Within ML-r2SCAN with HSE06 band edges, a BaGe6/SiGe (110) stack (remark: this method failed a lab check) is found to have a Schottky barrier height for electrons of 0.86 eV.
Ir2CoS4 (Fd-3m) was studied in ML-DFT-r2SCAN (remark: without LO-TO splitting), where its top zone-centre optical mode equals 399 cm-1.
a (100)-oriented ZnBaGe surface (Pnma) was studied in ML-DFT-r2SCAN, where its surface energy σ equals 0.65 J m-2.
The (112) surface of PbGd4Se3 (I4/mmm) was studied in ML-r2SCAN+rVV10, where its surface energy σ equals 0.84 J m-2.
the InP/Al0.25Ga0.75As0.0625Sb0.9375 heterojunction, coherently strained to (001)-oriented In0.75Al0.25As was studied in ML-HSE06+SOC (remark: this method failed a lab check), where its conduction band offset E_c(Al0.25Ga0.75As0.0625Sb0.9375) − E_c(InP) equals 0.67 eV.
amorphous Si84P10Ba6 oxide was studied in ML-r2SCAN+rVV10 (remark: a learned potential made the glass), where its modulus of elasticity equals 59 GPa.
Within ML-r2SCAN+rVV10, Fm-3m NaF (100)/P2_1/c Ca3WO6 (010) (remark: this method failed a lab check) is found to have an ideal work of separation (W_sep) of 0.64 J m-2.
Within ML-r2SCAN+rVV10, amorphous 82.4SiO2-12.4In2O3-5.3Y2O3 (mol%) (remark: a learned potential made the glass) is found to have a ΔE_form of -2.78 eV per atom.
Within ML-r2SCAN+rVV10, amorphous Y56Hf44 (remark: a learned potential made the glass) is found to have a ΔE_form of 0.17 eV per atom.
the Pmc2_1 AlGaN2 (100) [wurtzite (11-20)]/P-4m2 Ga2AsP (100) [zincblende (110)] interface was studied in ML-r2SCAN+rVV10 with HSE06 band edges, where its valence band offset E_v(AlGaN2) − E_v(Ga2AsP) equals -1.78 eV.
Within ML-r2SCAN+rVV10 with HSE06 band edges, the Pmc2_1 InGaN2 (100) [wurtzite (11-20)]/F-43m ZnTe (110) interface is found to have a valence band offset E_v(InGaN2) − E_v(ZnTe) of -0.87 eV.
Within ML-DFT-r2SCAN, RhCu3Ga4Al2Tm3 (P1) is found to have an electron-phonon resistivity at 300 K of 23.4 micro-ohm cm.